Surrogate-model predictions for real and hypothetical materials (not first-principles results).

We ran ML-hybrid DFT (HSE06) on CsCu12Pb3Se21 (I4/mmm, #139) and found that its predicted band gap is 0.00 eV. When Co3InSnSe2 (R-3m, #166) is calculated with ML-GW (G0W0 from HSE06), the predicted band gap is 0.39 eV.